Estimates for ideal, clean interfaces

According to ML-predicted r2SCAN+rVV10, a film of TaN (100) [Fm-3m] on FePt (100) [P4/mmm] has a W_sep of 3.2 J/m^2.
At the ML-predicted r2SCAN+rVV10 level, P4/nmm PbClF(001) on R-3m NaHoS2(10-14) shows a W_sep of 0.6 J/m^2.
At the ML-predicted r2SCAN+rVV10 level, a film of NbIr3 (100) [Pm-3m] on Ge (110) [Fd-3m] (remark: this method failed a lab check: work of separation) shows a W_sep of 4.2 J/m^2.
At the ML-predicted r2SCAN+rVV10 level, Fm-3m ScSb(100) on Pnma SrSnO3(010) (remark: this method failed a lab check: work of separation) shows a W_sep of 2 J/m^2.
According to ML-predicted r2SCAN+rVV10, a film of Pb (100) [Fm-3m] on Na4OI2 (001) [I4/mmm] (remark: this method failed a lab check: work of separation) has a W_sep of 0.3 J/m^2.
At the ML-predicted r2SCAN+rVV10 level, a film of Be (0001) [P63/mmc] on Sr2NI (0001) [R-3m] (remark: this method failed a lab check: work of separation) shows a W_sep of 0.2 J/m^2.
According to ML-predicted r2SCAN+rVV10, a film of AuZn (111) [Pm-3m] on CsAgO (100) [I4/m] (remark: this method failed a lab check: work of separation) has a W_sep of 0.7 J/m^2.
At the ML-predicted r2SCAN+rVV10 level, P63/mmc Er(0001) on Pnma NiSi(011) shows a W_sep of 3.9 J/m^2.
According to ML-predicted r2SCAN+rVV10, a film of Y4C5 (010) [Pbam] on Ta3B2 (110) [P4/mbm] has a W_sep of 3.5 J/m^2.
At the ML-predicted r2SCAN+rVV10 level, a film of HfN (100) [Fm-3m] on Al (110) [Fm-3m] shows a W_sep of 1.7 J/m^2.
According to ML-predicted r2SCAN+rVV10, Pm-3m YPt3(110) on P4/nmm LaCuOS(001) (remark: this method failed a lab check: work of separation) has a W_sep of 2.6 J/m^2.
At the ML-predicted r2SCAN+rVV10 level, Fm-3m ZrB12(111) on F-43m CdTe(110) (remark: this method failed a lab check: work of separation) shows a W_sep of 0.9 J/m^2.
At the ML-predicted r2SCAN+rVV10 level, F-43m InSb(110) on Fddd Sc2Se3(001) shows a W_sep of 0.4 J/m^2.
According to ML-predicted r2SCAN+rVV10, a film of PtSn2 (110) [Fm-3m] on V3S (100) [I-42m] has a W_sep of 2.3 J/m^2.
At the ML-predicted r2SCAN+rVV10 level, a film of TaIrTe4 (001) [Pmn21] on Er2O2Se (0001) [P-3m1] (remark: this method failed a lab check: work of separation) shows a W_sep of 0.4 J/m^2.
According to ML-predicted r2SCAN+rVV10, P63/mcm Sc5Si3(0001) on Im-3m Fe(111) has a W_sep of 3.7 J/m^2.